Machine-learning estimates, not calculations

Task: estimate the ML-HSE06 hybrid DFT result for a complex of Be on the Ca site and Y on the Ca site in cubic CaF₂.
Answer: complex binding energy (Fermi energy at the conduction band edge, isolated defects minus complex) 0.18 eV

Task: estimate the ML-predicted HSE06 hybrid DFT result for Ga on Zr's site next to Sc on Hf's site in HfZrO4 in Pc (an ordered alloy).
Answer: complex binding energy (Fermi energy at mid-gap, isolated defects minus complex) -0.07 eV

Q: What does ML-HSE06 hybrid DFT give for As on C's site next to Li on C's site in 3C-SiC in F-43m?
A: The complex binding energy (neutral pair from neutral constituents, isolated defects minus complex) is 1.84 eV.

Q: What does ML-HSE06 hybrid DFT give for Ag on Si's site next to interstitial Fe in diamond cubic Si in Fd-3m?
A: The complex binding energy (Ag(Si)⁰ + Feᵢ⁺¹ → (Ag(Si)-Feᵢ)⁺¹, isolated defects minus complex) is 0.87 eV.

Task: estimate the ML-estimated HSE06 hybrid DFT result for a complex of a substitutional B dopant and interstitial H in cubic C in Fd-3m.
Answer: complex binding energy (B(C)⁻¹ + Hᵢ⁰ → (B(C)-Hᵢ)⁻¹, isolated defects minus complex) -0.21 eV

Q: What does surrogate HSE06 hybrid DFT give for a complex of I on the O site and interstitial C in c-In₂O₃?
A: The complex binding energy (I(O)⁺¹ + Cᵢ⁺⁴ → (I(O)-Cᵢ)⁺⁵, isolated defects minus complex) is -1.45 eV.

Task: estimate the surrogate HSE06 hybrid DFT result for a complex of C on the O site and interstitial Cr in rutile TiO₂.
Answer: complex binding energy (C(O)⁺¹ + Crᵢ⁺¹ → (C(O)-Crᵢ)⁺², isolated defects minus complex) 1.01 eV

Q: What does estimated HSE06 hybrid DFT give for a complex of As on the In site and As on the In site in InP?
A: The complex binding energy (As(In)⁺¹ + As(In)⁺¹ → (As(In)-As(In))⁺², isolated defects minus complex) is 0.34 eV.

Q: What does estimated HSE06 hybrid DFT give for a complex of Re on the Zr site and Ti on the Si site in tetragonal ZrSiO₄ in I4₁/amd?
A: The complex binding energy (Re(Zr)⁺² + Ti(Si)⁰ → (Re(Zr)-Ti(Si))⁺², isolated defects minus complex) is 0.22 eV.

Task: estimate the surrogate HSE06 hybrid DFT result for a complex of Nb on the Hf site and Si on the O site in ferroelectric orthorhombic HfO₂.
Answer: complex binding energy (Nb(Hf)⁻¹ + Si(O)⁻² → (Nb(Hf)-Si(O))⁻³, isolated defects minus complex) 0.55 eV

Task: estimate the ML-estimated HSE06 hybrid DFT result for a complex of Be on the Al site and Sn on the Al site in corundum (Al₂O₃).
Answer: complex binding energy (Be(Al)⁻¹ + Sn(Al)⁻¹ → (Be(Al)-Sn(Al))⁻², isolated defects minus complex) -0.11 eV

Q: What does ML-predicted HSE06 hybrid DFT give for a complex of Ga on the Zr site and W on the Zr site in monoclinic ZrO₂?
A: The complex binding energy (Ga(Zr)⁻¹ + W(Zr)⁺² → (Ga(Zr)-W(Zr))⁺¹, isolated defects minus complex) is 0.74 eV.

Q: What does estimated HSE06 hybrid DFT give for B on Ga's site next to Na on Ga's site in wurtzite GaN in P63mc?
A: The complex binding energy (neutral pair from neutral constituents, isolated defects minus complex) is 0.88 eV.

Q: What does ML-predicted HSE06 hybrid DFT give for a complex of Be on the Ga site and Te on the P site in GaP?
A: The complex binding energy (Fermi energy at mid-gap, isolated defects minus complex) is 0.7 eV.

Task: estimate the surrogate HSE06 hybrid DFT result for a complex of interstitial H and interstitial Na in GaAs.
Answer: complex binding energy (Hᵢ⁻¹ + Naᵢ⁺¹ → (Hᵢ-Naᵢ)⁰, isolated defects minus complex) 0.73 eV

Q: What does ML-estimated HSE06 hybrid DFT give for a complex of As on the Si site and interstitial K in low quartz (SiO₂)?
A: The complex binding energy (As(Si)⁻¹ + Kᵢ⁺¹ → (As(Si)-Kᵢ)⁰, isolated defects minus complex) is 1.72 eV.

Task: estimate the ML-predicted HSE06 hybrid DFT result for Mg on Zn's site next to interstitial Co in zinc-blende ZnS in F-43m.
Answer: complex binding energy (Mg(Zn)⁰ + Coᵢ⁺² → (Mg(Zn)-Coᵢ)⁺², isolated defects minus complex) 0.1 eV

Q: What does surrogate HSE06 hybrid DFT give for a complex of a vacant Si site and interstitial K in beta-Si₃N₄?
A: The complex binding energy (Fermi energy at mid-gap, isolated defects minus complex) is 4.06 eV.

Task: estimate the surrogate HSE06 hybrid DFT result for a complex of Be on the Mg site and a vacant O site in MgO.
Answer: complex binding energy (Fermi energy at the conduction band edge, isolated defects minus complex) 0.36 eV

Q: What does ML-predicted HSE06 hybrid DFT give for a complex of Al on the W site and interstitial O in tungstenite (WS₂) in P6₃/mmc?
A: The complex binding energy (Fermi energy at the valence band edge, isolated defects minus complex) is 0.71 eV.

Q: What does estimated HSE06 hybrid DFT give for Mn on Al's site next to a vacancy of Al in wurtzite AlN in P63mc?
A: The complex binding energy (Mn(Al)⁰ + Va(Al)⁰ → (Mn(Al)-Va(Al))⁰, isolated defects minus complex) is 0.72 eV.

Task: estimate the ML-estimated HSE06 hybrid DFT result for La on Ga's site next to Zr on Zn's site in InGaZnO4 in P2/m (an ordered alloy).
Answer: complex binding energy (La(Ga)⁰ + Zr(Zn)⁺² → (La(Ga)-Zr(Zn))⁺², isolated defects minus complex) 0.18 eV

Task: estimate the ML-estimated HSE06 hybrid DFT result for a complex of Br on the O site and a vacant Ge site in tetragonal GeO₂.
Answer: complex binding energy (Br(O)⁺¹ + Va(Ge)⁻⁴ → (Br(O)-Va(Ge))⁻³, isolated defects minus complex) 3.38 eV

Task: estimate the ML-predicted HSE06 hybrid DFT result for a complex of C on the O site and C on the O site in cubic Y₂O₃.
Answer: complex binding energy (neutral pair from neutral constituents, isolated defects minus complex) 4.45 eV

Q: What does ML-estimated HSE06 hybrid DFT give for B on Al's site next to W on Al's site in zinc-blende AlAs in F-43m?
A: The complex binding energy (B(Al)⁰ + W(Al)⁺¹ → (B(Al)-W(Al))⁺¹, isolated defects minus complex) is 0.14 eV.

Q: What does estimated HSE06 hybrid DFT give for a complex of Al on the Si site and interstitial Be in sinoite (Si₂N₂O)?
A: The complex binding energy (Fermi energy at the conduction band edge, isolated defects minus complex) is 0.03 eV.

Q: What does ML-estimated HSE06 hybrid DFT give for a complex of a substitutional Sb dopant and interstitial Cl in Ge?
A: The complex binding energy (neutral pair from neutral constituents, isolated defects minus complex) is 0.34 eV.

Task: estimate the surrogate HSE06 hybrid DFT result for a complex of Be on the Ga site and Sr on the Ga site in monoclinic Ga₂O₃.
Answer: complex binding energy (Fermi level at the host's own trapped hole's level, isolated defects minus complex) 1.08 eV

Q: What does ML-estimated HSE06 hybrid DFT give for N on O's site next to interstitial N in wurtzite BeO in P63mc?
A: The complex binding energy (N(O)⁻¹ + Nᵢ⁻¹ → (N(O)-Nᵢ)⁻², isolated defects minus complex) is -0.29 eV.

Task: estimate the surrogate HSE06 hybrid DFT result for a complex of Ga on the La site and a vacant La site in A-La₂O₃.
Answer: complex binding energy (Ga(La)⁰ + Va(La)⁻³ → (Ga(La)-Va(La))⁻³, isolated defects minus complex) 0.29 eV

Task: estimate the ML-HSE06 hybrid DFT result for a complex of interstitial Co and interstitial Fe in alpha-SnO.
Answer: complex binding energy (Fermi energy at the conduction band edge, isolated defects minus complex) 0.27 eV